# Predictions of a model fitted to DFT for possibly hypothetical materials

SiOS in P2/m was studied in ML-HSE06+D3, where its estimated bandgap equals 5.09 eV. MoTlO4F in C2/m was studied in ML-r2SCAN, where its εs equals 9.1. Tl3Hf6CeSb2S16 in Cmmm (at T = 300 K) was studied in ML-r²SCAN+rVV10, where its kL (no isotope scattering) equals 1.05 W m-1 K-1. Within ML-r²SCAN+rVV10, C15H10LaBrO4 in P2_1 is found to have an electron effective mass m* of 7.8 m₀. A tungsten-for-tantalum substitution (W_{Ta}) in 6H-Ta2Ba4O9 in P6_3/m was studied in ML-HSE06 (remark: further charges may be stable), where its acceptor ionization energy (-/0) equals 4.62 eV. Within ML-r²SCAN+U, CaMnO2 in I41/amd is found to have an estimated bandgap of 3.00 eV. Zn2BeMgS4(102) surface in I-42m (from the bulk band edges) was studied in ML-r2SCAN, where its ionization potential equals 6.49 eV. Within ML-r²SCAN+rVV10, Y2H4Se(10-11) surface in R-3m (from the bulk band edges) is found to have an ionization potential of 4.60 eV. glassy Ge30Ga21Te29Se20 was studied in ML-r²SCAN+rVV10 (remark: a learned potential made the glass), where its formation energy per atom equals -0.18 eV/atom. Within ML-r2SCAN, AgBS2O8 in P4/ncc is found to have an εs of 7.3. Within ML-r²SCAN+rVV10 with HSE06 band edges, AgAlS2 (101) on a trigonal SiO2 (10-10) substrate is found to have a valence-band edge of the film above that of the substrate of 3.18 eV. In0.1875Al0.8125As/Al0.25Ga0.75As0.5Sb0.5, pseudomorphic on In0.5Al0.5As(001) was studied in ML-HSE06 + SOC (remark: this method failed a lab check), where its conduction-band edge of the second layer above that of the first layer equals -0.02 eV.